Estimates from a network trained on simulations for real and hypothetical materials (not calculations)

YTiN2 in P1 / ML-DFT (r2SCAN) / bulk resistivity at room temperature: 74 μΩ·cm